README: all listed values are machine-learned estimates of what the stated method would give and should not be cited as calculations or measurements. Some random noise has been added.

The ML-estimated HSE06 pairwise binding energy for the 1NN complex of a single Ba atom replacing Si with substitutional Zr on the Si site in SiGe (remark: all defects neutral) is about 1.1 eV.
As for a single Ru interstitial attached to the vacancy-centred P3V cluster in Ge (Fd-3m), the attachment energy (one extra neutral interstitial joining a neutral cluster, positive if bound) with ML-estimated HSE06 comes out at 4.0 eV.
Note on the 1NN complex of interstitial Ni with the F_i defect in germanium: association energy (energy released on pairing, with all species neutral) with ML-estimated HSE06 is 0.39 eV.
The ML-estimated HSE06 data give the interstitial binding energy (relative to the existing neutral cluster and a distant neutral interstitial, positive if bound) for Si (Fd-3m) containing Pd at an interstitial site attached to a complex of one vacancy and two B on adjoining lattice sites as 3.7 eV.
Here the pair binding energy (energy of the isolated neutral defects minus that of the neutral pair) for B at an interstitial site directly beside Mo substituting for Si in silicon is given by ML-estimated HSE06 as 2.5 eV.
In ML-estimated HSE06, the pair binding strength (energy by which the neutral pair lies below its separate neutral constituents) associated with the first-neighbour pair formed by an interstitial Ru atom and one N atom in place of a host Si atom in SiGe, ordered as zinc blende (the real alloy is random) is about 0.78 eV.
ML-estimated HSE06 trap binding energy (last interstitial only, all species neutral, positive if trapped) for a complex of one vacancy and one Zn on adjoining lattice sites in germanium after capturing interstitial Na: 1.7 eV.
Estimated pair stabilization energy (energy saved by combining two neutral defects into a neutral complex) for the nearest-neighbour configuration of substitutional Y on the Ge site and an interstitial Fe atom in SiGe (F-43m) (ML-estimated HSE06): 2.22 eV.
In ML-estimated HSE06, the binding energy (drop in energy from two distant neutral defects to one neutral pair) associated with a complex of one Co atom in an interstitial position and one Al atom in place of a host Si atom at nearest-neighbour separation in SiGe, ordered as zinc blende (the real alloy is random) is 1.0 eV.
